Surrogate-model predictions

| formula | theory | remark | interface separation energy [J m-2] |
|---|---|---|---|
| Mo$_{3}$Si(100) [Pm$\bar{3}$n] on top of BaTe(100) [Fm$\bar{3}$m] | surrogate r2SCAN+rVV10 | this method failed a lab check: work of separation | 1.53 |
| I41/amd YVO4(100) on C2/c BiO2(11-1) | surrogate r2SCAN+rVV10 | - | 0.33 |